Estimates from a network trained on simulations for real and hypothetical materials (not calculations).

We ran ML-r2SCAN+rVV10 on Mo(110) on a WO2(100) substrate (remark: this method failed a lab check) and found that its separation work is 2.77 J/m². When Ni(111) on a MoB(112) substrate is calculated with ML-r2SCAN+rVV10 (remark: this method failed a lab check), the separation work is 4.51 J/m². When K(110) on a V-terminated VB2(0001) substrate is calculated with ML-r2SCAN+rVV10 (remark: this method failed a lab check), the separation work is 1.17 J/m². We ran ML-r2SCAN+rVV10 on Ir(111) on a NiGe(011) substrate (remark: this method failed a lab check) and found that its separation work is 3.14 J/m². We ran ML-r2SCAN+rVV10 on Ti(0001) on a ZnTiO3(0001) substrate (remark: this method failed a lab check) and found that its separation work is 3.01 J/m². We ran ML-r2SCAN+rVV10 on Rh(001) on Ti-ended Ti2AlC(0001) (211 MAX structure) (remark: this method failed a lab check) and found that its separation work is 6.44 J/m². When In(101) on MgF2(110) (rutile structure) is calculated with ML-r2SCAN+rVV10 (remark: this method failed a lab check), the separation work is 0.37 J/m². When Co(0001) on W-ended W2B(001) (CuAl2 structure) is calculated with ML-r2SCAN+rVV10 (remark: this method failed a lab check), the separation work is 5.37 J/m². We ran ML-r2SCAN+rVV10 on Os(0001) on a CaO(001) substrate (remark: this method failed a lab check) and found that its separation work is 0.97 J/m². We ran ML-r2SCAN+rVV10 on Ni(111) on Mo-ended Mo3Si(001) (A15 structure) (remark: this method failed a lab check) and found that its separation work is 4.19 J/m². We ran ML-r2SCAN+rVV10 on Bi(0001) on a C54-type TiSi2(010) substrate (remark: this method failed a lab check) and found that its separation work is 0.84 J/m². When La(001) on a Re-terminated ReB2(0001) substrate is calculated with ML-r2SCAN+rVV10 (remark: this method failed a lab check), the separation work is 2.96 J/m².